Estimates, from a fitted model

# ML-estimated band gap [electronvolts]; ML-estimated highest phonon frequency [cm⁻¹]; ML-estimated formation enthalpy per atom [eV/atom]; ML-estimated thermal conductivity λ [W/(cm K)]
Lu0.6Pr0.4VO4, 3.45, 906, -3.13, 0.059
P21/c C4O4V2S4Cl3, 2.17, 1630, -0.89, 0.024
HI₀.₉₇Nb₀.₀₃, 2.41, 1666, -0.18, 0.019
Cs3B6S10I, 3.40, 1012, -0.88, 0.011
Na₂BaNb₂Te₁₁, 0.68, 236, -0.64, 0.023
Rb(SbS2)2, 1.95, 354, -0.59, 0.009
FeBi3MoO9, 2.17, 826, -1.59, 0.013
LiSr1.92Ca0.08GaC4N8, 4.04, 2063, -0.58, 0.023
CdP₄Si₂Zn, 2.21, 495, -0.35, 0.12
KNb3(TeSe6)2, 1.15, 309, -0.62, 0.010
Cs₂KGdCl₆, 5.89, 264, -2.48, 0.008
Sr₂FeRuO₆, 1.13, 737, -2.26, 0.039
C2/m Fe₀.₈₉Bi₄.₁₁S₇, 0.65, 302, -0.36, 0.010
AsBiRh, 0.63, 257, -0.35, 0.058
Na₃Tc₂Cl₁₁, 2.05, 360, -1.40, 0.011
P3̄ Ti₃SO₉, 3.11, 1194, -2.71, 0.032
MgZrMo₃O₁₁.₅₂S₀.₄₈, 3.07, 990, -2.39, 0.024
Bi₂Te₁.₉Se₁.₁, 0.26, 151, -0.21, 0.010
Cs₃Ge₃Bi₅Se₃S₁₂, 1.53, 388, -0.62, 0.0048
As₂WS₅, 1.91, 466, -0.34, 0.023
Cu₀.₈₈Ga₀.₆₅₂Al₀.₁₆₃Ge₀.₁₇S₂, 2.21, 454, -0.72, 0.022
CaTa2.87V1.13S11, 0.81, 456, -1.14, 0.016
Zn₃GdInS₆, 2.76, 372, -1.22, 0.015
RuBr₂.₉₇Cl₀.₀₃, 0.91, 290, -0.48, 0.011